Within ML-DFT-r2SCAN, crystalline Mo₃WC₄ in contact with a-Al₂O₃ (remark: a learned potential made the glass) is found to have a W_sep (unrelaxed) of 0.88 J m⁻².
crystalline NbTiN₂ in contact with a-SiO₂ was studied in ML-DFT-r2SCAN (remark: a learned potential made the glass), where its W_sep (unrelaxed) equals 0.79 J m⁻².